Estimates for ideal, clean interfaces

R-3m GaGeTe(0001) on I4/mmm Pr2O2Te(101)
functional: estimated r2SCAN+rVV10
ideal work of separation (W<sub>sep</sub>): 0.3 J/m^2

trigonal NiTe<sub>2</sub> (0001)/hexagonal ZnO (10-10)
functional: estimated r2SCAN+rVV10
remark: this method failed a lab check: work of separation
ideal work of separation (W<sub>sep</sub>): 0.6 J/m^2

I41/amd MoB(001) on I41/amd ScVO4(101)
functional: estimated r2SCAN+rVV10
remark: this method failed a lab check: work of separation
ideal work of separation (W<sub>sep</sub>): 1 J/m^2

I41/a BaWO4(001) on Ibam SiSe2(110)
functional: estimated r2SCAN+rVV10
ideal work of separation (W<sub>sep</sub>): 0.2 J/m^2

cubic antiperovskite Ca<sub>3</sub>PN (100)/orthorhombic SrSi<sub>6</sub>N<sub>8</sub> (100)
functional: estimated r2SCAN+rVV10
ideal work of separation (W<sub>sep</sub>): 2.8 J/m^2

rock-salt NdTe (100)/orthorhombic CaSc<sub>2</sub>O<sub>4</sub> (001)
functional: estimated r2SCAN+rVV10
remark: this method failed a lab check: work of separation
ideal work of separation (W<sub>sep</sub>): 1 J/m^2

hexagonal Hf<sub>5</sub>Si<sub>3</sub> (10-10)/orthorhombic ZrGeTe<sub>4</sub> (010)
functional: estimated r2SCAN+rVV10
remark: this method failed a lab check: work of separation
ideal work of separation (W<sub>sep</sub>): 1.9 J/m^2

Im-3m W(110) on Fm-3m KF(100)
functional: estimated r2SCAN+rVV10
remark: this method failed a lab check: work of separation
ideal work of separation (W<sub>sep</sub>): 0.4 J/m^2

orthorhombic YGe<sub>3</sub> (001)/cubic Cs<sub>2</sub>GeF<sub>6</sub> (111)
functional: estimated r2SCAN+rVV10
remark: this method failed a lab check: work of separation
ideal work of separation (W<sub>sep</sub>): 0.4 J/m^2

tetragonal Cr<sub>5</sub>B<sub>3</sub> (001)/scheelite CaWO<sub>4</sub> (001)
functional: estimated r2SCAN+rVV10
remark: this method failed a lab check: work of separation
ideal work of separation (W<sub>sep</sub>): 2.4 J/m^2

Pm-3m HoHg(100) on Pm-3m HfIr3(100)
functional: estimated r2SCAN+rVV10
ideal work of separation (W<sub>sep</sub>): 4.5 J/m^2

monoclinic MgWO<sub>4</sub> (010)/cubic FeS<sub>2</sub> (100)
functional: estimated r2SCAN+rVV10
ideal work of separation (W<sub>sep</sub>): 0.3 J/m^2